- LiMn(SO₄)(OH) (space group P2₁/c): ML-r2SCAN+U width of the largest phonon bandgap 2397 1/cm
- BaPrH₅ (space group Pna2₁): ML-DFT-r2SCAN width of the largest phonon bandgap 216 1/cm
- MgAl4Sb4Se (space group R3m): ML-r2SCAN+rVV10 width of the largest phonon bandgap 72 1/cm
- TlTiWO₅F (space group Ima2): ML-DFT-r2SCAN width of the largest phonon bandgap 108 1/cm
- GeSn4Se5 (space group R-3m): ML-r2SCAN+rVV10 width of the largest phonon bandgap 0 1/cm
- K₂MgTe₂ (space group Ibam): ML-DFT-r2SCAN width of the largest phonon bandgap 54 1/cm
- Ag2PdBr6 (space group Fm-3m): ML-r2SCAN+rVV10 width of the largest phonon bandgap 53 1/cm
- Ba₂S₃ (space group Cmc2₁): ML-r2SCAN+rVV10 width of the largest phonon bandgap 150 1/cm
- CuFeAsO₄ (space group Pnma): ML-r2SCAN+U width of the largest phonon bandgap 162 1/cm
- ZnCa3IrO6 (space group C2): ML-DFT-r2SCAN width of the largest phonon bandgap 23 1/cm
- MnSiO₄ (space group I4̄m2): ML-r2SCAN+U width of the largest phonon bandgap 75 1/cm
- Ba₂GeOF₆ (space group Cc): ML-DFT-r2SCAN width of the largest phonon bandgap 145 1/cm